Machine-learning estimates:

With ML-r2SCAN+rVV10, we obtain for single-layer WSSe (S side down) contacted by NiSi<sub>2</sub>(111) an unrelaxed work of separation W<sub>sep</sub> of 0.35 J/m².
Calculations on the (001) surface of Al2ZnGe2S6 (I422) with ML-r2SCAN+rVV10 yield a surface energy of 0.30 J/m².